Estimates, from a fitted model

# ML-estimated highest optical mode frequency [THz]; ML-estimated elastic modulus [GPa]
Ga4Gd2O9: 22.7 210
Ba5.92Sr0.08FeN5: 20.7 46
Ga3Ge3La11S23Te: 12.1 73
As7Mn6NaO24: 28.0 100
AlGe2: 9.34 90
TbYbO3: 18.5 190
Co3BiO6: 21.3 170
Ga4In2O9: 22.0 210